A fitted model's guesses for materials that may not exist.

ML-r2SCAN+rVV10 gives amorphous Al-B-O-N (cation ratio Al:B = 73:27, N/(N+O) = 0.24) (remark: a learned potential made the glass) a Young's modulus E of 153 GPa.
ML-r2SCAN+rVV10 gives amorphous As–Te–S (53 at.% As, 7 at.% Te and 40 at.% S) (remark: a learned potential made the glass) a Young's modulus E of 17 GPa.
ML-r2SCAN+rVV10 predicts that amorphous Si33Ag22Ga7S38 (remark: a learned potential made the glass) has a Young's modulus E of 54 GPa.
ML-r2SCAN+rVV10 gives amorphous Ge25Sb21Ga12Se42 (remark: a learned potential made the glass) a Young's modulus E of 33 GPa.
ML-r²SCAN predicts that Mg–Co–Si glass (50 at.% Mg, 37 at.% Co and 13 at.% Si) (remark: a learned potential made the glass; the modulus is about 15% above a fully relaxed glass's) has a Young's modulus E of 80 GPa.
ML-r2SCAN+rVV10 gives amorphous ZnZrOx (Zn:Zr = 73:27) (remark: a learned potential made the glass) a Young's modulus E of 102 GPa.
ML-r2SCAN+rVV10 predicts that amorphous In-Zn-Sn-O (cation ratio In:Zn:Sn = 58:36:6) (remark: a learned potential made the glass) has a Young's modulus E of 106 GPa.
ML-r2SCAN+rVV10 predicts that amorphous B65Si26Ni9 oxynitride with 43% N (remark: a learned potential made the glass) has a Young's modulus E of 82 GPa.
ML-r2SCAN+rVV10 predicts that amorphous silicon aluminum sodium oxide (Al/(Si+Al+Na) = 0.06, Na/(Si+Al+Na) = 0.03) (remark: a learned potential made the glass) has a Young's modulus E of 69 GPa.
ML-r2SCAN+rVV10 predicts that amorphous BSiWOx (B:Si:W = 48:43:9) (remark: a learned potential made the glass) has a Young's modulus E of 40 GPa.
ML-r2SCAN+rVV10 gives amorphous Mn97Ta3 oxide (remark: a learned potential made the glass) a Young's modulus E of 51 GPa.
ML-r2SCAN+rVV10 predicts that amorphous Ga–Te–S (47 at.% Ga, 28 at.% Te and 25 at.% S) (remark: a learned potential made the glass) has a Young's modulus E of 42 GPa.
ML-r2SCAN+rVV10 gives amorphous Y87Sc13 oxide (remark: a learned potential made the glass) a Young's modulus E of 114 GPa.
ML-r2SCAN+rVV10 predicts that amorphous Si-Sn-O-N (cation ratio Si:Sn = 52:48, N/(N+O) = 0.14) (remark: a learned potential made the glass) has a Young's modulus E of 89 GPa.
ML-r2SCAN+rVV10 gives amorphous Cr77H23 at 2.180 g/cm³ (remark: a learned potential made the glass) a Young's modulus E of 146 GPa.
ML-r2SCAN+rVV10 gives amorphous AlSiLaTaOx (Al:Si:La:Ta = 48:27:17:8) (remark: a learned potential made the glass) a Young's modulus E of 96 GPa.
ML-r2SCAN+rVV10 predicts that amorphous titanium barium oxide (Ba/(Ti+Ba) = 0.23) (remark: a learned potential made the glass) has a Young's modulus E of 89 GPa.
ML-r2SCAN+rVV10 gives amorphous YZrNbOx (Y:Zr:Nb = 53:27:20) (remark: a learned potential made the glass) a Young's modulus E of 117 GPa.
ML-r2SCAN+rVV10 gives amorphous As–Sb–Se (15 at.% As, 31 at.% Sb and 54 at.% Se) (remark: a learned potential made the glass) a Young's modulus E of 19 GPa.
ML-r2SCAN+rVV10 predicts that amorphous LaTiYOx (La:Ti:Y = 57:36:7) (remark: a learned potential made the glass) has a Young's modulus E of 91 GPa.
ML-r2SCAN+rVV10 gives amorphous GaLiOx (Ga:Li = 65:35) (remark: a learned potential made the glass) a Young's modulus E of 97 GPa.
ML-r2SCAN+rVV10 predicts that amorphous Ge–Sb–S (18 at.% Ge, 56 at.% Sb and 26 at.% S) (remark: a learned potential made the glass) has a Young's modulus E of 32 GPa.
ML-r²SCAN predicts that Fe–Zr–P glass (59 at.% Fe, 17 at.% Zr and 24 at.% P) (remark: a learned potential made the glass; the modulus is about 15% above a fully relaxed glass's) has a Young's modulus E of 140 GPa.
ML-r2SCAN+rVV10 gives amorphous Nb53B38Se9 oxide (remark: a learned potential made the glass) a Young's modulus E of 54 GPa.